formula, symmetry, system, method, result
manganese magnesium tin telluride (Mn2MgSnTe4), P-42m, at 300 K, ML-r2SCAN+rVV10, isotopically pure lattice thermal conductivity 2.11 W/(m K)
magnesium titanium oxide (MgTi2O5), Pmmn, -, ML-r2SCAN, static dielectric constant 15.0